Estimates, from a fitted model

# ML-estimated α_L [10⁻⁶/K]; ML-estimated volume per atom [Å^3]; ML-estimated bulk modulus [GPa]; ML-estimated total thermal conductivity [W/(m K)]
Fe0.2Cd0.8C2N2: 7.4 17.8 30.0 2.05
CrAgSe0.25S2O7.75: 11.8 12.7 51 1.68
Pr3Ge0.7Si0.3N0.9O0.05: 11.0 24 80 6.4
RuTeO4: 11.1 12.8 77 2.99
CoPtO3: 8.6 10.5 192 9.9
Sn2ZrK2O5: 14.6 18.1 44.7 2.10
LaCr0.87Mg0.13O3: 8.8 11.7 182 4.06
Lu11Ge4Se22: 10.9 25 56 1.13
Pd1.3Au0.7: 12.6 15.4 184 79
YBa4B3O10: 11.5 15.2 76 1.62
SrAl2Ge2O8: 5.3 14.3 79 2.69
KGe3BiPb3O11: 11.4 16.5 53 1.06
CaCsF6: 31.6 18.2 15.2 0.94
SnV5B2: 8.6 12.5 190 20.9
Dy2Zr4TeS2: 9.6 22 97 6.6
Ge2.4Si1.6As2.65: 9.1 22 42.0 9.4
ZnAgSb: 20.3 21 64 18.9
CaHI3: 29.4 35 12.2 0.90
I9Mo2: 28.5 36 13.3 1.12
NbV3: 8.0 14.9 166 17.2
Zr3SnO8: 6.2 11.5 192 5.1
Ce2Ni3H6O9: 13.1 9.6 77 3.20
Cd0.84Mg0.16: 27.7 21 48.3 70
Lu1.99Yb0.01O3: 7.8 14.1 156 10.1
AlRbBaBr6: 31.7 35 14.5 0.464
MnCuN3: 14.8 11.9 63 5.7
Sr0.06Nd2Cu0.94O4: 12.3 13.4 141 4.02
C24H15Br5BRb: 30.9 13.4 10.4 2.55
Zr2SO: 9.8 15.1 158 11.9
Pd3C: 11.3 12.7 177 18.9
Zr2SBi: 10.6 21 109 10.6
BiMo2KO6: 10.1 12.9 150 5.4